Neural-network predictions (not first-principles results)

gallium telluride(20-1) slab in C2/m, no. 12 / ML-r²SCAN+rVV10 / ionization potential: 5.21 eV
PbHfO3/KNbO3 heterostructure, pseudomorphic on SrSnO3(001) / an ML model of a dielectric-dependent hybrid + SOC (remark: this method failed a lab check) / valence band offset (PbHfO3 relative to KNbO3): 0.68 eV
Mg2AlB4O in R-3m, no. 166 / ML-r2SCAN meta-GGA / incompressibility: 172 GPa
intermetallic La2ZnGa7 in P-1, no. 2 / ML-r2SCAN meta-GGA / intrinsic resistivity at 300 K: 36.9 μΩ-cm
AcMg2H7 (actinium magnesium hydride) in P4_12_12, no. 92 / ML-r2SCAN meta-GGA / incompressibility: 60 GPa
Si(110)–LaNi3 interface, with Te segregation / ML-r2SCAN meta-GGA / specific interfacial energy: -0.78 J/m^2
BaY2MnFeBi2O9 in P2_1, no. 4 / ML-r2SCAN meta-GGA / shear modulus: 38.1 GPa
orthorhombic CuTe(001) contact on tetragonal GeO2(110), fit 3 / ML-r²SCAN+rVV10 with HSE06 band edges (remark: this method failed a lab check) / n-type SBH: 0.11 eV
Pd5Pb in C2/m / ML-DFT (PBEsol) / formation energy per atom: -0.19 eV atom⁻¹
ZnO(000-1)–Y2In interface / ML-r²SCAN with HSE06 band edges (remark: this method failed a lab check) / n-type SBH: -0.05 eV
CsMnP4O12 in P21 / ML-r²SCAN+U / direction-averaged coefficient of linear thermal expansion (CLTE) at 300 K: 10.9 ppm/K
P-6m2 GaSe(0001) on P3121 GeO2(10-10) / ML-r²SCAN+rVV10 with HSE06 band edges / valence band offset (GaSe relative to GeO2): 3.58 eV
Zn3Ge2Bi2Pd3(101) slab in I4_1/amd, no. 141 / ML-r2SCAN meta-GGA / E_ads(C) from r2SCAN: 3.93 eV
Nd9Bi3W2O24 (neodymium bismuth tungsten oxide) in P1, no. 1 / ML-r2SCAN meta-GGA / hole eff. mass: 5.3 m₀
amorphous C40Si23B33N4 at 2.850 g/cm³ / ML-r²SCAN+rVV10 (remark: a learned potential made the glass) / formation energy per atom (E_form): 0.14 eV atom⁻¹
zirconyl sulfate in C2/c, no. 15 / ML-r²SCAN, quasi-harmonic to first order / r2SCAN-calculated average linear thermal expansivity at T = 300 K: 7.2 ppm/K
amorphous GeSiOx (Ge:Si = 80:20) / ML-r²SCAN+rVV10 (remark: a learned potential made the glass) / formation energy per atom (E_form): -1.97 eV atom⁻¹
amorphous Sb0.48S0.27Te0.25 / ML-r²SCAN with HSE06's shift (remark: a learned potential made the glass; this method failed a lab check) / estimated Tauc bandgap E_g: 0.75 eV
MgZn3S4 (magnesium zinc sulfide) in R-3, no. 148, temperature: 300 / ML-r²SCAN+rVV10 / r2SCAN-BTE orientationally averaged lattice thermal conductivity at 300 K in the isotopically pure limit: 13.5 W m⁻¹ K⁻¹
Cr2Cu3As12WAu6 in Cmc21 / ML-r2SCAN meta-GGA / incompressibility: 85 GPa
MgS0.4375Se0.5625/Al0.875Ga0.125As0.1875Sb0.8125 heterostructure, pseudomorphic on In0.25Al0.75Sb(001) / ML-HSE06 + SOC (remark: this method failed a lab check) / valence band offset (MgS0.4375Se0.5625 relative to Al0.875Ga0.125As0.1875Sb0.8125): -2.00 eV
Hf2As (hafnium arsenide) in I4_1/amd, no. 141 / ML-r2SCAN meta-GGA / direction-averaged coefficient of linear thermal expansion (CLTE) at 300 K: 7.7 ppm/K
Ni(111)–NbC(001) interface / ML-r²SCAN+rVV10 (remark: this method failed a lab check) / ideal work of separation (W_sep): 3.26 J/m^2
amorphous Si0.86Ta0.09La0.05Ox / ML-HSE06 hybrid DFT (remark: a learned potential made the glass) / estimated E_g including tail states: 5.72 eV
W5O2I5 in Cm, no. 8 / ML-r2SCAN meta-GGA / formation energy per atom: -0.54 eV atom⁻¹
SrPtH3 (strontium platinum hydride) in C2/c, no. 15 / ML-r²SCAN+rVV10 / incompressibility: 51.9 GPa
AgTaO3/BiAlO3 heterostructure, pseudomorphic on K0.5Na0.5NbO3(001) / an ML model of a dielectric-dependent hybrid + SOC (remark: this method failed a lab check) / conduction band offset (BiAlO3 relative to AgTaO3): -0.50 eV
Ba4Ca2NdAgHf8O24(101) slab in P1, no. 1 / ML-r2SCAN meta-GGA (remark: 4f levels left out) / ionization potential: 4.94 eV
Mg3FeInN4 (magnesium iron indium nitride) in C222_1, no. 20, (310) surface plane / ML-r2SCAN meta-GGA / ionization potential: 3.78 eV
intermetallic Y2AgSn3 in Cmmm, no. 65 / ML-r²SCAN+rVV10 / incompressibility: 71 GPa
trigonal TiSe2(0001) deposited on cubic MgAl2O4(100) / ML-r²SCAN+rVV10 (remark: this method failed a lab check) / separation work: 0.47 J/m^2
Ti3SnO8 in R-3m, at 300 K / ML-r2SCAN meta-GGA / κ_lat without phonon-isotope scattering: 7.2 W m⁻¹ K⁻¹